Machine-learning estimates, not calculations

wurtzite GaN (P63mc), Re on Ga's site next to Y on Ga's site; ML-DFT-HSE06 (remark: shallow levels aren't counted); (0/-) CTL above the VBM 3.03 eV
bixbyite indium(III) oxide, arsenic-tin pair (As_{O}–Sn_{In}); ML-DFT-HSE06 (remark: shallow levels aren't counted); (4+/2+) CTL above the VBM 1.16 eV
anatase titanium dioxide, Reᵢ diffusion, 3+ charge state; ML-DFT-r2SCAN; migration barrier 1.76 eV
indium phosphide, lithium in an interstitial position paired with vanadium in an interstitial position; surrogate DFT-HSE06; pairing energy for Liᵢ⁺ + vanadiumᵢ⁺ → (Liᵢ–vanadiumᵢ)²⁺ (positive means attraction) -0.06 eV
4H-silicon carbide, nitrogen-phosphorus pair (N_{Si}–P_{Si}); estimated DFT-HSE06; pairing energy for N_{Si}⁺ + P_{Si}⁺ → (N_{Si}–P_{Si})²⁺ (positive means attraction) -0.35 eV
alpha-aluminum oxide (R3̄c), chromium-fluorine pair (Crᵢ–Fᵢ); estimated DFT-HSE06; pairing energy for Fermi energy at the conduction band edge (positive means attraction) 0.1 eV
zircon (ZrSiO₄), nickel-vacancy pair (Ni_{Si}–V_{Si}); ML-predicted DFT-HSE06; pairing energy for Ni_{Si}²⁻ + V_{Si}⁻ → (Ni_{Si}–V_{Si})³⁻ (positive means attraction) 0.24 eV
β-silicon nitride, magnesium-tin pair (Mg_{Si}–Sn_{Si}); surrogate DFT-HSE06; pairing energy for Mg_{Si}⁻ + Sn_{Si}⁰ → (Mg_{Si}–Sn_{Si})⁻ (positive means attraction) 0.04 eV